Estimates, from a fitted model

For each compound: ML-estimated bulk modulus B [GPa]; ML-estimated volume per atom [Å³]; ML-estimated thermal expansion coefficient [10⁻⁶/K]; ML-estimated modulus of rigidity [GPa]
Sr5ZnGaSb5 39.7 32.2 15.9 22.6
Rb2S0.75Se2.25 16.1 33.3 32.3 8.8
EuSb2O6 129 13.40 6.0 59
CaAl7O12 196 9.84 6.9 100
RbCoI3 14.1 36.6 31.0 6.3
Co(BrO3)2 23.9 14.70 29.4 15.4
InO 93 17.51 8.9 28.6
Dy0.25Ce0.75Ni0.74Bi1.76 74 25.6 15.0 30.7
Co3Sb 133 13.34 14.7 54
Ho3NbIn 65 26.3 10.1 39.9
Rh3S 202 14.05 9.9 67
Ti0.96Hf0.04 105 17.80 8.4 45.7
P2S3 13.7 23.1 25.5 11.0
Ga3Rh2 (No. 63) 157 14.74 12.6 64
TlInP2 63 25.9 5.1 30.4
HCaAl3N4 126 10.96 7.9 79
Rb2Zn(CO3)2 39.9 14.17 24.1 19.2
CeIn2Au2 85 23.1 15.7 27.9
Al0.8Co5.372Fe0.948W0.88 212 11.65 11.1 99
Ru0.4Pt0.6 287 14.48 7.7 128
Ca7CeCd2O11 110 14.05 12.0 60
Si(Mo3S4)2 (No. 148) 85 17.97 11.8 32.9
HgSm2O4 113 15.83 9.2 40.1
Sc6TaO12 184 11.43 8.7 89